Estimates, from a fitted model

For each compound: ML-estimated lattice constant c [Angstrom]; ML-estimated bulk modulus [GPa]
Sn$_2$ScLi$_2$ (I4$_1$/amd): 11.8 50
YGe$_4$Rh$_6$ (P$\bar{6}$m2): 3.70 180
LiTe$_2$Y (R$\bar{3}$m): 18.9 33
ZnSr$_2$Ge$_2$S$_6$Te (P$\bar{4}$2$_1$m): 6.3 44
BaGaAgP2 (I4/mmm): 13.9 56
Ru$_2$GdCe$_3$O$_9$ (P6$_3$/mmc): 10.3 160
AlTb$_2$ (I4/mcm): 7.2 56
Sr$_2$MgO$_2$Cu$_2$Te$_2$ (I4/mmm): 17.2 62